# Approximate values from a learned model for materials that may not exist (not calculations)

formula & space group & system & theory & remark & result \\
\hline
CoAl5Te8 & C2 & - & ML-r2SCAN+rVV10 & - & effective mass of holes 1.37 mₑ \\
PrGd$_{3}$BrCl$_{3}$O$_{4}$ & Cc, #9 & - & ML-r2SCAN+rVV10 & - & enthalpy of formation -3.36 eV/atom \\
Bi$_{2}$Ir$_{3}$O$_{12}$ & P4/mmm, #123 & - & ML-r²SCAN & - & predicted electronic band gap 0.00 eV \\
ZnSnSb$_{2}$(101)/BaSnO$_{3}$(110) heterojunction, coincidence cell 2 & - & - & ML-r2SCAN+rVV10 with HSE06 band edges & - & valence band offset ΔE$_{v}$ (positive if lower in BaSnO$_{3}$) 3.04 eV \\
film of NiB on H-terminated diamond(100) & - & - & ML-r²SCAN & - & specific interfacial energy 1.99 J/m2 \\
CuInSiSe$_{4}$ & I$\bar{4}$, #82 & magnesium-on-copper substitution, optimal growth conditions for forming the defect & ML-r2SCAN with HSE06 band edges & further charges may be stable & energy of defect formation with the Fermi level at the gap centre 0.43 eV \\
Na$_{3}$SbSe$_{3}$ & I$\bar{4}$3m, #217 & sodium antisite on the antimony site & ML-r2SCAN with HSE06 band edges & further charges may be stable & E(-1/0) - E$_{VBM}$ 0.80 eV \\
TiN(001) on MoO3(100) (molybdite structure) & - & - & ML-r2SCAN+rVV10 & this method failed a lab check & ideal work of separation (W$_{sep}$) 1.51 J/m2 \\
VN(100)/HfSe$_{2}$ monolayer junction & - & - & ML-r2SCAN+rVV10 with HSE06 band edges & this method failed a lab check & electron injection barrier 0.20 eV \\
Sn(OH)Cl & Pnma, #62 & - & ML-r²SCAN & - & effective mass of electrons 0.76 mₑ \\
Sr(111) in contact with TeO$_{2}$(100) & - & - & ML-r2SCAN+rVV10 with HSE06 band edges & - & electron injection barrier 1.50 eV \\
SrPdTeO$_{6}$ & P312, #149 & - & ML-r²SCAN & without LO-TO splitting & highest optical phonon frequency at Γ 669 cm⁻¹ \\
ZnHfN & P3, #143 & - & ML-r²SCAN & - & enthalpy of formation -1.18 eV/atom \\
amorphous tungsten aluminum oxide (W$_{0.51}$Al$_{0.49}$O$_{2.265}$) & - & - & ML-r2SCAN with HSE06's shift & a learned potential made the glass; this method failed a lab check & predicted Tauc band gap 4.30 eV \\
Li$_{18}$Mo$_{2}$P$_{3}$N$_{15}$ & Pna2$_{1}$, #33 & - & ML-HSE06 & - & predicted electronic band gap 3.71 eV \\
NaAg3RhF7 & I41/amd & (110) surface & ML-r²SCAN & - & valence band maximum below the vacuum level 5.93 eV \\
Rh(100) contact to PbS(100) & - & - & ML-r2SCAN+rVV10 with HSE06 band edges & this method failed a lab check & electron injection barrier 0.02 eV \\
ordered Ge$_{0.0625}$Si$_{0.9375}$C & Pm, #6 & - & ML-r²SCAN & - & effective mass of electrons 0.42 mₑ \\
In$_{0.4375}$Al$_{0.5625}$As$_{0.4375}$P$_{0.5625}$/MgSe (substrate: MgSe(001)) & - & - & ML-HSE06 + SOC & this method failed a lab check & conduction band offset ΔE$_{c}$ (positive if lower in In$_{0.4375}$Al$_{0.5625}$As$_{0.4375}$P$_{0.5625}$) 0.23 eV \\
(112) ZrCrAl$_{6}$ surface & P4/mmm, #123 & - & ML-r²SCAN & - & surface energy 1.40 J/m2 \\
MgSe/In0.875Ga0.125As0.5625P0.4375 on InP(110) & - & - & ML-HSE06 + SOC & this method failed a lab check & conduction band offset ΔE$_{c}$ (positive if lower in MgSe) -0.98 eV \\
film of PtGa$_{2}$ on Si(100), with segregated Ti & - & - & ML-r²SCAN & - & specific interfacial energy 0.56 J/m2 \\
film of YNi on InP(110) & - & - & ML-r²SCAN & - & specific interfacial energy -1.76 J/m2 \\
(110) Ti$_{6}$RhN$_{2}$ surface & P4$_{2}$/mnm, #136 & - & ML-r²SCAN & - & electron work function 3.50 eV \\